# Learned estimates of DFT results for possibly hypothetical materials (not simulated directly)

## IrLa on top of amorphous SiO2
ML-r2SCAN meta-GGA results
remark: a learned potential made the glass
W_sep (unrelaxed): 1.79 J/m^2

## YTe2Al2 (space group I4/mmm)
ML-r2SCAN meta-GGA results
ω_p: 3.96 eV